1. cubic NbRuSb (110)/orthorhombic SrGd2O4 (001), lattice match 2: ML-r²SCAN+rVV10 with HSE06 band edges (remark: 4f levels left out) valence band lineup (NbRuSb measured from SrGd2O4) 3.0 eV
2. PbFCl-type LaSF (001)/orthorhombic Sr3Sn2O7 (100): ML-r²SCAN+rVV10 with HSE06 band edges valence band lineup (LaSF measured from Sr3Sn2O7) 0.3 eV